Crystal  Space group  Functional  Remark  Result
triclinic Cs6Li6Mn2Fe5O18  P1  ML-r2SCAN+U  -  B0 47 GPa
a-Si33.1Zr7.3O17.3N42.3  -  ML-r2SCAN+rVV10  a learned potential made the glass  mass density (ρ) 3.4 g/cm3
interface of Ga0.875Al0.125As with Al0.875Ga0.125As0.6875P0.3125 on a (001) GaAs substrate  -  ML-HSE06 + SOC  this method failed a lab check  CBO (Al0.875Ga0.125As0.6875P0.3125 relative to Al0.125Ga0.875As) -0.1 eV
film of cubic NaH(100) on tetragonal CuGaSe2(110), fit 2  -  ML-r2SCAN+rVV10  this method failed a lab check  work per unit area to separate the interface into two free surfaces 0.5 J/m2